Machine-learning estimates, not calculations

According to ML-estimated r2SCAN, Sc migration by the interstitial mechanism in BeO (P63mc) (wurtzite, charge +1) has a migration barrier of 1.31 eV. At the ML-predicted r2SCAN level, Ga migration by the interstitial mechanism in Y3Al5O12 (Ia-3d) (garnet, charge +1) shows a migration barrier of 0.66 eV. According to surrogate r2SCAN, vacancy-assisted Te on O sites (with V_O), q = +2 in Ga2O3 (β-phase) has a hopping barrier for long-range diffusion of 2.8 eV. At the ML-predicted r2SCAN level, the 0 state of Co(i) in zinc-blende AlAs shows a migration enthalpy of 0.46 eV. At the ML-predicted r2SCAN level, Si-site W with an adjacent Si vacancy in NiSi (Pnma) (orthorhombic) shows a migration barrier of 1.78 eV. At the ML-predicted r2SCAN level, the +1 state of Cd in interstitial configuration in HfSiO4 (I41/amd) (zircon-type) shows a migration barrier of 0.16 eV. According to estimated r2SCAN, the +1 state of Ag interstitial in C (diamond-cubic) has an energy barrier for diffusion (excluding formation) of 2.48 eV. At the surrogate HSE06 level, interstitial P in charge state +3 in wurtzite AlN shows a rate-limiting migration barrier of 1.54 eV.